Estimated by a model fitted to DFT

With estimated r2SCAN+rVV10, we obtain for ZnSe2(100) (Pa-3) covered by HfS2(0001) (P-3m1) a work of separation of 0.27 J/m².